Machine-learning estimates, not calculations

At the estimated r2SCAN+rVV10 level, F-43m GaAs(110) on Pnnm FeSe2(101) shows an ideal work of separation (W_sep) of 0.8 J/m2.
At the estimated r2SCAN+rVV10 level, W (111) [Pm3̄n]/Th (100) [Fm3̄m] shows an ideal work of separation (W_sep) of 4.17 J/m2.
At the estimated r2SCAN+rVV10 level, Im-3m K(100) on I41/amd Mo2N(001) shows an ideal work of separation (W_sep) of 0.79 J/m2.
At the estimated r2SCAN+rVV10 level, Co (100) [Fm3̄m]/MnPt (110) [P4/mmm] shows an ideal work of separation (W_sep) of 4.12 J/m2.
At the estimated r2SCAN+rVV10 level, YH₂ (111) [Fm3̄m]/In (110) [I4/mmm] shows an ideal work of separation (W_sep) of 1.36 J/m2.
According to estimated r2SCAN+rVV10, Ac (100) [Fm3̄m]/KBr (100) [Fm3̄m] (remark: this method failed a lab check: work of separation) has an ideal work of separation (W_sep) of 0.3 J/m2.
According to estimated r2SCAN+rVV10, Pnma TlF3(010) on P3121 Te(10-10) has an ideal work of separation (W_sep) of 0.58 J/m2.
At the estimated r2SCAN+rVV10 level, MnSb (101̄0) [P6₃/mmc]/KLaO₂ (101̄4) [R3̄m] (remark: this method failed a lab check: work of separation) shows an ideal work of separation (W_sep) of 0.42 J/m2.
According to estimated r2SCAN+rVV10, Ti₃InN (111) [Pm3̄m]/ThP (100) [Fm3̄m] has an ideal work of separation (W_sep) of 2.32 J/m2.
At the estimated r2SCAN+rVV10 level, C2/c Ta6S(100) on P21/c TaON(100) (remark: this method failed a lab check: work of separation) shows an ideal work of separation (W_sep) of 2.32 J/m2.
At the estimated r2SCAN+rVV10 level, RuSe₂ (100) [Pa3̄]/ZnTe (100) [F4̄3m] shows an ideal work of separation (W_sep) of 1.03 J/m2.
According to estimated r2SCAN+rVV10, P6222 TaGe2(0001) on R-3m B(10-11) (remark: this method failed a lab check: work of separation) has an ideal work of separation (W_sep) of 3.48 J/m2.
At the estimated r2SCAN+rVV10 level, R-3m Sr2NI(10-14) on R-3 ZnSnF6(01-12) shows an ideal work of separation (W_sep) of 0.65 J/m2.
At the estimated r2SCAN+rVV10 level, Hf₂Ge (101) [I4/mcm]/InGaO₃ (101̄0) [P6₃/mmc] (remark: this method failed a lab check: work of separation) shows an ideal work of separation (W_sep) of 2.6 J/m2.
At the estimated r2SCAN+rVV10 level, TaSi₂ (101̄0) [P6₄22]/TiSi₂ (111) [Fddd] shows an ideal work of separation (W_sep) of 2.86 J/m2.
According to estimated r2SCAN+rVV10, Pm-3m BaNbO3(111) on Cmcm Zr3AlN(001) has an ideal work of separation (W_sep) of 2.23 J/m2.
According to estimated r2SCAN+rVV10, a film of Ni (111) on Ti-terminated CaTiO₃ (010) (remark: this method failed a lab check: a work of adhesion's change between two substrates) has a separation work of 1.52 J/m2.
According to estimated r2SCAN+rVV10, LiZn (110) [Fd3̄m]/NbGe₂ (0001) [P6₂22] has an ideal work of separation (W_sep) of 2.31 J/m2.
At the estimated r2SCAN+rVV10 level, SiSe₂ (010) [Ibam]/CuGaSe₂ (101) [I4̄2d] shows an ideal work of separation (W_sep) of 0.41 J/m2.
At the estimated r2SCAN+rVV10 level, TiCoSb (100) [F4̄3m]/OsP₂ (101) [Pnnm] shows an ideal work of separation (W_sep) of 3.21 J/m2.
At the estimated r2SCAN+rVV10 level, YB₂ (101̄1) [P6/mmm]/NbSe₃ (001) [P2₁/m] shows an ideal work of separation (W_sep) of 1.76 J/m2.
According to estimated r2SCAN+rVV10, RhTe (101̄0) [P6₃/mmc]/GaP (110) [F4̄3m] (remark: this method failed a lab check: work of separation) has an ideal work of separation (W_sep) of 1.5 J/m2.
At the estimated r2SCAN+rVV10 level, La(001) on LaInO3(001) (orthorhombic perovskite structure) (remark: this method failed a lab check: a work of adhesion's change between two substrates) shows a separation work of 3.07 J/m2.
According to estimated r2SCAN+rVV10, CuZn(110) on MgWO4(−111) (wolframite structure) (remark: this method failed a lab check: a work of adhesion's change between two substrates) has a separation work of 0.74 J/m2.